Estimates for ideal, clean interfaces

ML-estimated r2SCAN+rVV10 predicts that the lanthanum monoselenide (100) [Fm3̄m]/barium selenide (100) [Fm3̄m] interface (remark: this method failed a lab check: work of separation) has a work per unit area to separate the interface into two free surfaces of 0.49 J/m².